Estimated by a model fitted to DFT

{"compound": "monoclinic HfO2", "space_group": "P21/c", "system": "interstitial Cu as a nearest neighbour of a single C atom replacing Hf", "method": "estimated HSE06", "binding energy (positive if they attract) (between neutral defects) [eV]": 2.96}
{"compound": "α-Al2O3", "system": "substitutional Ge on the Al site immediately neighbouring Ni at a site normally held by Al", "method": "ML-predicted HSE06", "binding energy (positive if they attract) (Ge_Al(+1) + Ni_Al(+1) → Ge_Al–Ni_Al(+2)) [eV]": -0.4}